Neural-network predictions for possibly hypothetical materials

Calculations on tetragonal Y$_{3}$Se$_{4}$ (yttrium selenide) (I4/mmm) with ML-r2SCAN+rVV10 yield an E$_{f}$ of -2.14 eV atom⁻¹.
With ML-r2SCAN+U+rVV10, we obtain for triclinic Mn$_{3}$Br$_{8}$·12H$_{2}$O (P$\bar{1}$) a K$_{0}$ of 20.7 GPa.
With ML-r2SCAN with HSE06 band edges, we obtain for the Na/N-terminated diamond(001) metal-semiconductor junction (remark: this method failed a lab check) an n-SBH of 3.14 eV.
Calculations on Ba3LaAl8 (R3m) with ML-DFT (r2SCAN) yield an electrical resistivity at 300 K of 48 μΩ·cm.
With ML-DFT (r2SCAN), we obtain for monoclinic Ca$_{2}$NiUO$_{6}$ (calcium nickel uranium oxide) (P2$_{1}$/c) an electronic contribution to the dielectric constant of 4.77.
With ML-DFT (r2SCAN), we obtain for trigonal Tm$_{7}$P$_{3}$S$_{6}$ (P$\bar{3}$1m) an electronic contribution to the dielectric constant of 7.63.
With ML-hybrid DFT (HSE06), we obtain for an O-site vacancy ($\mathrm{V_{O}}$) in monoclinic Sr$_{3}$ZnCu$_{2}$O$_{6}$ (strontium zinc copper oxide) (P2$_{1}$/c) (remark: further charges may be stable) a (0/-1) defect level above the top of the valence band of 2.38 eV.
Calculations on triclinic Mg$_{2}$V$_{2}$O$_{7}$(010) covered by hexagonal Ti$_{2}$InN(0001) with ML-r2SCAN+rVV10 with HSE06 band edges (remark: this method failed a lab check) yield an n-SBH of 0.45 eV.
Calculations on a Pb(111)/Sr-terminated SrHfO$_{3}$(010) stack with ML-r2SCAN+rVV10 (remark: this method failed a lab check) yield a work of separation W$_{sep}$ of 0.54 J/m².
Calculations on a Mo dopant on a Ta site ($\mathrm{Mo_{Ta}}$) in hexagonal Sr$_{3}$Ta$_{6}$Si$_{4}$O$_{26}$ (P$\bar{6}$2m) (in the growth limit that most favours this defect) with ML-r2SCAN with HSE06 band edges (remark: further charges may be stable) yield a defect formation energy at mid-gap of -0.45 eV.
With ML-hybrid DFT (HSE06), we obtain for monoclinic TiNbF$_{6}$ (titanium niobium fluoride) (C2/m) an electronic contribution to the dielectric constant of 2.63.
With ML-DFT (r2SCAN), we obtain for dilute-limit O incorporation in hexagonal metallic silver (Ag) (P6$_{3}$/mmc) a solution enthalpy referenced to the pure solute element of 0.30 eV.
With ML-r2SCAN+rVV10 with HSE06 band edges, we obtain for C2/c LaNbO4(22-1) on R-3m RbTbSe2(0001) (remark: 4f levels left out) a VBO (film − the substrate) of -4.86 eV.
With ML-r2SCAN+rVV10, we obtain for orthorhombic In$_{3}$BiS$_{6}$ (indium bismuth sulfide) (Cmc2$_{1}$) a K$_{0}$ of 51.4 GPa.
Calculations on a P dopant on a Si site ($\mathrm{P_{Si}}$) in tetragonal SrBe$_{3}$SiN$_{4}$ (I4$_{1}$/a) with ML-r2SCAN with HSE06 band edges (remark: further charges may be stable) yield a (0/-1) defect level above the top of the valence band of 4.07 eV.
With ML-r2SCAN+rVV10, we obtain for melt-quenched amorphous SiO$_{2}$-ZrO$_{2}$-TiO$_{2}$ (molar ratio 51:36:13) (remark: a learned potential made the glass) a material density of 3.49 g/cm^3.
Calculations on a (110)-oriented surface of cubic barium monosulfide (BaS) (Fm$\bar{3}$m) (from the bulk band edges) with ML-hybrid DFT (HSE06) yield a valence band maximum below the vacuum level of 4.93 eV.
With ML-hybrid DFT (HSE06), we obtain for hexagonal NdPdSb (neodymium palladium antimonide) (P6$_{3}$/mmc) (remark: 4f levels left out) an estimated band-gap energy of 0.00 eV.
With ML-r2SCAN+rVV10, we obtain for monoclinic Tl$_{2}$NpGeSe$_{4}$ (P2/m) (at a temperature of 300 K) a lattice contribution to thermal conductivity in the isotopically pure limit of 0.76 W/(m K).
With ML-r2SCAN+rVV10 with HSE06 band edges, we obtain for a Cl dopant on an O site ($\mathrm{Cl_{O}}$) in monoclinic WO(P$_{2}$O$_{7}$) (C2/m) (in the growth limit that most favours this defect) (remark: further charges may be stable) a defect formation energy at mid-gap of -0.41 eV.
With ML-DFT (r2SCAN), we obtain for amorphous Fe88P9Co3 (remark: a learned potential made the glass) a material density of 7.43 g/cm^3.
Calculations on TiNi on AlP(001) with ML-r2SCAN with HSE06 band edges (remark: this method failed a lab check) yield an n-SBH of 0.52 eV.
With ML-r2SCAN+rVV10 with HSE06 band edges, we obtain for a monoclinic Pb$_{2}$O$_{3}$(10$\bar{2}$)/tetragonal SnF$_{4}$(001) stack a VBO (film − the substrate) of 4.56 eV.
With ML-HSE06 + spin-orbit coupling, we obtain for In0.0625Al0.9375P/GaP on GaAs0.5Sb0.5(001) (remark: this method failed a lab check) a CBO (second layer − the first layer) of 0.05 eV.